ML estimates for known or invented materials.

compound; symmetry; case; functional; specific-heat-weighted anharmonic phonon linewidth in percent of frequency
Al2MnBaO6; P2_1/c, no. 14; 300 K; ML-r2SCAN+U; 1.64